Estimated by a model fitted to DFT

Formula, Theory, Remark, Work of separation [J/m²]
Pm-3n Nb3Au(110) on I4/mmm SrGa4(101), estimated r²SCAN+rVV10, -, 3.31
P4/mcc NbTe4 (100)/Fd-3m Ge (110), estimated r²SCAN+rVV10, this method failed a lab check: work of separation, 0.79
P6/mmm YSi2 (10-11)/R-3m Sb2Te2Se (0001), estimated r²SCAN+rVV10, this method failed a lab check: work of separation, 0.42
R-3m PdCoO2 (0001)/P4/mbm V3B2 (110), estimated r²SCAN+rVV10, -, 6.01
Pm-3m LaPd3 (100)/I41/amd Mo2N (001), estimated r²SCAN+rVV10, -, 3.46
In(101) on MgAl2O4(001) (spinel structure), estimated r²SCAN+rVV10, this method failed a lab check: a work of adhesion's change between two substrates, 0.43
Fm-3m TbN (100)/Cmc21 BaZnF4 (010), estimated r²SCAN+rVV10, -, 0.75
I-4 Cu2ZnSnSe4 (100)/Pm-3m KMgF3 (100), estimated r²SCAN+rVV10, -, 0.23